Formula; Space group; Method; Shear modulus [GPa]
Li4In2H3Br3; Immm; ML-r2SCAN; 9.9